According to ML-r2SCAN, Mg2Ag3Ga2 (space group Immm) has a bulk modulus B of 72 GPa. At the ML-r2SCAN level, La2CuZn3 (space group Pmm2) shows a Drude plasma energy ħΩ_p of 3.84 eV. According to ML-r²SCAN+rVV10, a (10-10)-oriented surface of Na2P (space group P-6m2) has a workfunction of 2.12 eV. According to ML-r²SCAN+U and HSE06, silver cobalt oxide (space group R-3m) has a clamped-ion dielectric permittivity ε(∞) of 7.48. At the ML-r2SCAN level, MgHg2As2 (space group P-3m1) shows a bulk modulus B of 55 GPa. According to ML-r²SCAN+rVV10, a (10-10)-oriented surface of Cu3Sb2 (space group P-3) has a surface energy of 0.68 J m⁻². At the ML-r²SCAN with hybrid band edges level, amorphous Hf0.7Ta0.3O2.15 on SiGe3 (remark: a learned potential made the glass; this method failed a lab check) shows a CBO (Hf0.7Ta0.3O2.15 relative to SiGe3) of 1.91 eV. At the ML-PBEsol level, Fe14SiNi14Ge12 (space group P4/mmm) shows a predicted band-gap energy of 0.00 eV. According to ML-HSE06, Na2SiHgSe3S (space group I-42m) has a predicted band-gap energy of 2.23 eV. According to ML-r²SCAN+rVV10, a neutral As vacancy in Sr8MgCd3As4Te6 (space group Pm) (As-rich) has a defect formation energy of 2.79 eV. According to ML-r2SCAN, Ca2Al4Sn2Ge5O22 (space group Cc) has a clamped-ion dielectric permittivity ε(∞) of 3.22. At the ML-r²SCAN with HSE06 band edges level, the Sc3Si5/O-terminated diamond (111) contact (remark: this method failed a lab check) shows a Schottky barrier height for electrons of 3.38 eV. According to ML-HSE06+SOC, In0.5625Al0.4375As0.4375P0.5625/Al0.75Ga0.25As0.875P0.125 on AlAs(001) (remark: this method failed a lab check) has a CBO (Al0.75Ga0.25As0.875P0.125 relative to In0.5625Al0.4375As0.4375P0.5625) of -0.04 eV. According to ML-r2SCAN, Ca2RuNiSi2 (space group P-4m2) has a predicted band-gap energy of 0.00 eV. According to ML-r²SCAN+rVV10, amorphous Ta38Se38Te24 (remark: a learned potential made the glass) has an elastic modulus of 46.6 GPa. At the ML-r²SCAN+rVV10 with HSE06 band edges level, the PtTe2/1L MoS2 contact (remark: this method failed a lab check) shows a Schottky barrier height for electrons of 0.35 eV.